Machine-learning estimates, not calculations

Task: estimate the ML-predicted HSE06 result for Br on Si's site next to P on Si's site in 4H-SiC.
Answer: defect-pair binding energy for Br_Si(+3) + P_Si(+1) → Br_Si–P_Si(+4) -1.42 eV

Q: What does ML-HSE06 give for a complex of Ni in place of one Hf atom and Sn on the Hf site in monoclinic HfO2 (remark: shallow levels aren't counted)?
A: The transition level below conduction band (0/-1) is 4.12 eV.

Q: What does surrogate HSE06 give for the S_O-Ti_Al complex in α-Al2O3?
A: The neutral binding energy is 0.26 eV.